Ba2InF7 (space group P21/c) by ML-DFT-r2SCAN => shear modulus 26 GPa
AlGa2AsSe2S (space group Cm, #8), vacancy on the gallium sublattice (V_Ga), in the growth that favours it most by ML-r²SCAN+rVV10 with HSE06 band edges (remark: further charges may be stable) => formation energy with Fermi level in mid gap 2.1 eV
Mg2GeS4 (space group Pnma), Mg vacancy, in the growth that favours it most by ML-r²SCAN with HSE06 band edges (remark: further charges may be stable) => formation energy with Fermi level in mid gap 1.3 eV
RhNiCoBe12Zr (space group P63/mmc, #194) by ML-DFT-r2SCAN => energy of formation -0.3 eV/atom
H16C15N5 (space group I41md, #109) by ML-DFT-HSE06 => estimated band gap 2.6 eV
Al15C8SbS8 (space group C2, #5) by ML-r²SCAN and r²SCAN+rVV10 => static permittivity 11
Pt2Si(112) on a MoO3(100) substrate by ML-r²SCAN+rVV10 (remark: this method failed a lab check) => work of separation 0.7 J/m²
junction between InAlN (6.25% In) and AlGaN (43.75% Al) (substrate: GaN(10−10)) by ML-HSE06 with spin–orbit coupling (remark: this method failed a lab check) => electron barrier from the first layer into the second -0.4 eV
amorphous Si61Li26Ti13 oxide by ML-r²SCAN+rVV10 (remark: a learned potential made the glass) => density 2.5 g/cm³
amorphous SiO2/HfO2 with an oxide layer of 75% Sc and 25% Ba by ML-DFT-r2SCAN (remark: a learned potential made the glass; this method failed a lab check; the HfO2 is largely crystalline) => threshold shift -0.56 V
TiS3(101)/CdAs2(110) stack by ML-r²SCAN+rVV10 with HSE06 band edges => valence offset (film less substrate) -0.5 eV
CuFeCrTiTa2O10 (space group P1, #1) by ML-r²SCAN+U => bulk modulus 183 GPa
(113)-oriented Hf2EuGeCl12 surface (space group P4bm, #100) by ML-r²SCAN+rVV10 => ionization energy 4.4 eV
junction between In0.3125Ga0.6875P0.25Sb0.75 and Al0.4375Ga0.5625As0.25Sb0.75 (substrate: GaP(001)) by ML-HSE06 with spin–orbit coupling (remark: this method failed a lab check) => hole barrier from the first layer into the second 0.3 eV
(113)-oriented Pt5RbSi2 surface (space group P4/mmm, #123) by ML-DFT-r2SCAN => surface energy 0.8 J/m2
ZrSi2O6 (space group P2/c, #13) by ML-DFT-r2SCAN => electronic permittivity by r2SCAN 3.1